Sc12Ni6Sb [Im-3], (110) face
functional: ML-RPBE
DFT-RPBE adsorption energy E_ads of N: -2.48 eV

PtAsTe4 [C2/m], (001) surface
functional: an ML model of the study of adsorption in HSE06 (starting from r2SCAN's structures)
hydrogen adsorption energy calculated with the HSE06 hybrid functional: 0.34 eV

ScFe2Si2 [I4/mmm], (103) surface
functional: ML-RPBE
DFT-RPBE adsorption energy E_ads of O: -1.14 eV

Fe2CoIn [C2/m], (001) face
functional: ML-RPBE
DFT-RPBE adsorption energy E_ads of H: -0.12 eV